# Surrogate-model predictions (not calculations)

We ran ML-DFT (r2SCAN) on trigonal Li12ErFe2IO12 (P-31m, No. 162) and found that its hole effective mass mh* is 5 m_0.
When monoclinic TaCl5 (P2/m, No. 10) is calculated with ML-r2SCAN+rVV10, the hole effective mass mh* is 6 m_0.